Estimated by a model fitted to DFT

hafnium zirconium oxide HfZrO4 in Pc, monoclinic, Si dopant on a Hf site adjacent to an interstitial Fe atom, ordered mixed crystal by surrogate HSE06 -> complex binding energy (energy cost of separating the pair) for (Si_Hf-Fe_i)′′ from Si_Hf′′ + Fe_i^{×} 1.02 eV
orthorhombic Si2N2O, interstitial Mo diffusion, +3 charge state by surrogate r²SCAN -> migration barrier 0.89 eV
ceria (CeO2) in Fm-3m, Lu on Ce's site next to interstitial N by ML-estimated HSE06 -> complex binding energy (energy cost of separating the pair) for (Lu_Ce-N_i)^{••} from Lu_Ce′ + N_i^{•••} 1.19 eV
zinc blende GaAs in F-43m, cubic, Li dopant on a Ga site adjacent to an interstitial Li atom by ML-HSE06 -> complex binding energy (energy cost of separating the pair) for (Li_Ga-Li_i)′ from Li_Ga′′ + Li_i^{•} 0.97 eV
ferroelectric orthorhombic HfO2, P dopant on an O site adjacent to a Hf vacancy by ML-HSE06 (remark: shallow levels aren't counted) -> (3+/−) level's depth below the conduction band minimum 3.37 eV
alpha-GaN, Al dopant on a Ga site adjacent to an interstitial Ni atom by estimated HSE06 -> complex binding energy (energy cost of separating the pair) for E_F at midgap 0 eV
hexagonal BN, Ag dopant on a B site adjacent to a F dopant on a N site by ML-predicted HSE06 -> complex binding energy (energy cost of separating the pair) for (Ag_B-F_N)^{•} from Ag_B′ + F_N^{••} 4.92 eV
zinc blende InP, W dopant on an In site adjacent to a P vacancy by ML-predicted HSE06 (remark: shallow levels aren't counted) -> (2+/+) level relative to the valence band maximum 0.79 eV
α-Al2O3 in R-3c, rhombohedral, S dopant on an O site adjacent to an interstitial H atom by surrogate HSE06 (remark: shallow levels aren't counted) -> (+/−) level relative to the valence band maximum 5.75 eV
monoclinic ZrO2 in P21/c, monoclinic, Sc dopant on a Zr site adjacent to a W dopant on a Zr site by ML-estimated HSE06 -> complex binding energy (energy cost of separating the pair) for E_F at the CBM -0.13 eV
rutile (TiO2), C dopant on an O site adjacent to an interstitial C atom by ML-HSE06 -> complex binding energy (energy cost of separating the pair) for neutral defects 2.33 eV
diamond-cubic Ge in Fd-3m, cubic, Au on a lattice site adjacent to Te on a lattice site by estimated HSE06 -> complex binding energy (energy cost of separating the pair) for (Au_Ge-Te_Ge)^{×} from Au_Ge′′ + Te_Ge^{••} 1.55 eV
hexagonal GeO2, O interstitial adjacent to an O interstitial by ML-predicted HSE06 (remark: shallow levels aren't counted) -> acceptor ionization energy (0/−) 3.97 eV
zinc blende CdTe, diffusion of the Ta_Cd-V_Cd complex, -2 charge state by surrogate r²SCAN -> migration barrier 1.46 eV
molybdenite (MoS2) in P63/mmc, hexagonal, P dopant on a S site adjacent to an Y dopant on a Mo site by estimated HSE06 -> complex binding energy (energy cost of separating the pair) for (P_S-Y_Mo)′′ from P_S′ + Y_Mo′ -0.48 eV
2H-WSe2, Ga dopant on a W site adjacent to an interstitial O atom by ML-HSE06 -> complex binding energy (energy cost of separating the pair) for neutral defects 0.43 eV
rhombohedral YOF, interstitial S diffusion, +2 charge state by estimated r²SCAN -> migration barrier 1.46 eV
MgO in Fm-3m, Ti on Mg's site next to interstitial Cu by ML-predicted HSE06 (remark: shallow levels aren't counted) -> (4+/3+) level relative to the valence band maximum 1.57 eV
wurtzite AlN, diffusion of the Cl_N-V_N complex, +1 charge state by surrogate HSE06 -> migration barrier 5.13 eV
alpha-quartz SiO2, Ga dopant on a Si site adjacent to a Nb dopant on a Si site by ML-predicted HSE06 (remark: shallow levels aren't counted) -> (0/−) level's depth below the conduction band minimum 2.12 eV
zinc blende AlAs, Al vacancy adjacent to an interstitial Cu atom by ML-HSE06 (remark: shallow levels aren't counted) -> (+/0) level relative to the valence band maximum 0.26 eV
bixbyite In2O3 in Ia-3, cubic, Fe dopant on an In site adjacent to a Ga dopant on an In site by surrogate HSE06 -> complex binding energy (energy cost of separating the pair) for Fermi level at the host's own trapped hole's level 0.01 eV
bcc Ta, diffusion of the Fe_Ta-V_Ta complex by surrogate r²SCAN -> migration barrier 1.19 eV
zinc blende ZnS, interstitial La diffusion, +3 charge state by ML-predicted r²SCAN -> migration barrier 1.36 eV
2H-WS2 in P63/mmc, P on S's site next to a vacancy of S by surrogate HSE06 -> complex binding energy (energy cost of separating the pair) for (P_S-V_S)′′ from P_S′ + V_S′ -0.12 eV
fluorite-type CaF2, interstitial K diffusion, +1 charge state by ML-estimated HSE06 -> migration barrier 1.98 eV
tetragonal TiSrO3, Mo dopant on a Sr site adjacent to a Zr dopant on a Ti site by surrogate HSE06 (remark: shallow levels aren't counted) -> (+/0) level relative to the valence band maximum 3.18 eV
indium gallium zinc oxide InGaZnO4 in P2/m, monoclinic, Ba dopant on a Ga site adjacent to a Ca dopant on a Zn site, ordered mixed crystal by surrogate HSE06 (remark: shallow levels aren't counted) -> acceptor ionization energy (0/−) 1.18 eV
B4 ZnO, Be dopant on a Zn site adjacent to an interstitial Co atom by ML-predicted HSE06 -> complex binding energy (energy cost of separating the pair) for neutral defects 0.37 eV
orthorhombic YF3, interstitial Hf diffusion, +4 charge state by ML-HSE06 -> migration barrier 2.4 eV
4H-SiC in P63mc, hexagonal, N dopant on a C site adjacent to a Se dopant on a C site by ML-HSE06 (remark: shallow levels aren't counted) -> donor ionization energy (+/0) 0.12 eV
TiSi2 in Fddd, Pt migration by the vacancy mechanism, C54, on Si's site, paired with a vacancy of Si by ML-estimated r²SCAN -> migration barrier 1.36 eV